Formula	Symmetry	Case	Method	Remark	Result
Na<sub>2</sub>Ca<sub>3</sub>Cl<sub>8</sub>	R-3m	(0001)-oriented surface	ML-r2SCAN+D4	-	IP 7.11 eV
Pt	-	dilute In impurity	ML-r2SCAN	-	solution energy E<sub>sol</sub> (elemental solute reference) -1.69 eV
amorphous Y62Al34Ga4 oxide	-	-	ML-r2SCAN	a learned potential made the glass	estimated energy gap including band tails 4.09 eV
C<sub>5</sub>H<sub>5</sub>NOS	Pna2<sub>1</sub>	-	ML-r2SCAN+rVV10	-	effective mass of electrons 4.6 mₑ
Sc<sub>3</sub>AuGa<sub>5</sub>	P-62m	-	ML-r2SCAN	-	shear elastic modulus 60 GPa
glassy Si–S (11 at.% Si and 89 at.% S)	-	-	ML-r2SCAN with HSE06's shift	a learned potential made the glass; this method failed a lab check	estimated Tauc band gap 2.56 eV
Mg<sub>4</sub>NiPt<sub>3</sub>	I4/mmm	(001)-oriented surface	ML-r2SCAN	-	work function Φ 4.09 eV
Fr<sub>2</sub>H<sub>3</sub>AlO<sub>4</sub>	Ibam	-	ML-r2SCAN	-	effective mass of holes 6.4 mₑ
Zr4AlC3	P63/mmc	-	ML-r2SCAN	-	resistivity ρ at 300 K 27.8 uOhm cm
Pd<sub>2</sub>Si (10−11) (Fe2P type)/K (110) interface	-	-	ML-r2SCAN+rVV10	this method failed a lab check	interfacial work of separation 1.25 J/m^2
Rb<sub>3</sub>AlH<sub>6</sub>	P2<sub>1</sub>/c	-	ML-r2SCAN	-	effective mass of holes 2.34 mₑ
Ag2InGaS4	I-4	-	ML-r2SCAN	-	shear elastic modulus 16.5 GPa
cubic Na<sub>2</sub>Se (111) with a tetragonal AlGaAs<sub>2</sub> (100) [zincblende (110)] overlayer	-	-	ML-r2SCAN+rVV10 with HSE06 band edges	-	valence-band offset (AlGaAs<sub>2</sub> minus Na<sub>2</sub>Se) 0.01 eV
Ag(Sb) alloy at 700 K	-	-	ML-r2SCAN	-	grain boundary segregation free energy -0.16 eV
Ti<sub>3</sub>SnC	Cmcm	(010)-oriented surface	ML-r2SCAN	-	work function Φ 4.61 eV
Sc<sub>12</sub>MoN<sub>13</sub>	R-3	-	ML-r2SCAN	-	estimated E<sub>gap</sub> 0.04 eV
cubic Ge (110) with an orthorhombic Li<sub>2</sub>PdO<sub>2</sub> (001) overlayer, coincidence cell 4	-	-	ML-r2SCAN+rVV10 with HSE06 band edges	-	valence-band offset (Li<sub>2</sub>PdO<sub>2</sub> minus Ge) -1.53 eV
InGa<sub>7</sub>P<sub>8</sub>	F-43m	neutral gallium vacancy defect (VGa), at the Ga-rich extreme	ML-r2SCAN	-	defect formation energy 4.62 eV
interface of K<sub>0.5</sub>Na<sub>0.5</sub>Nb<sub>0.5</sub>Sb<sub>0.5</sub>O<sub>3</sub> with PbSn<sub>0.5</sub>Ti<sub>0.5</sub>O<sub>3</sub>, strained to AgNbO<sub>3</sub> (001)	-	-	an ML model of a dielectric-dependent hybrid + SOC	this method failed a lab check	valence-band offset (K<sub>0.5</sub>Na<sub>0.5</sub>Nb<sub>0.5</sub>Sb<sub>0.5</sub>O<sub>3</sub> minus PbSn<sub>0.5</sub>Ti<sub>0.5</sub>O<sub>3</sub>) -1.34 eV
NaTaO<sub>3</sub> (120) (orthorhombic perovskite type)/Ba (110) interface	-	-	ML-r2SCAN+rVV10	this method failed a lab check	interfacial work of separation 1.32 J/m^2
Na<sub>2</sub>O	Fm-3m	oxygen self-interstitial (O<sub>i</sub>)	ML-r2SCAN with HSE06 band edges	further charges may be stable	(0/+) donor level above the valence band 0.51 eV
Sr<sub>2</sub>(SeO<sub>3</sub>)<sub>2</sub>(SeO<sub>4</sub>)	C2/c	-	ML-HSE06	-	heat of formation -1.44 eV/atom
AuCo<sub>4</sub>AlSe<sub>8</sub>	F-43m	-	ML-r2SCAN	-	effective mass of electrons 0.70 mₑ
Na2PbSnV2O8	P21/c	(001) surface	ML-r2SCAN+U	-	specific surface energy 0.71 J/m^2
WY/a-HfO<sub>2</sub>	-	-	ML-r2SCAN	a learned potential made the glass	work of separation with slabs frozen at the interface geometry 3.38 J/m^2
Ru<sub>2</sub>Au	Cmcm	-	ML-r2SCAN	-	K<sub>0</sub> 225 GPa
LaNi<sub>2</sub>Sn	P4<sub>2</sub>/mnm	(110)-oriented surface	ML-r2SCAN	-	work function Φ 3.22 eV
CuTa<sub>5</sub>	P4/mmm	(101)-oriented surface	ML-r2SCAN+rVV10	-	work function Φ 4.10 eV
C<sub>6</sub>H<sub>12</sub>N<sub>2</sub>O<sub>5</sub>S	P-1	(010)-oriented surface	ML-r2SCAN+rVV10	-	IP 6.07 eV
ZnSnSbAs	R3m	-	ML-r2SCAN+rVV10	-	K<sub>0</sub> 54 GPa
C<sub>8</sub>H<sub>12</sub>N<sub>2</sub>S<sub>4</sub>	P2<sub>1</sub>/c	-	ML-r2SCAN+rVV10	-	effective mass of electrons 3.7 mₑ
LaBiO<sub>2</sub>Se	P2<sub>1</sub>/m	selenium self-interstitial (Se<sub>i</sub>)	ML-HSE06	further charges may be stable	(0/+) donor level above the valence band 0.64 eV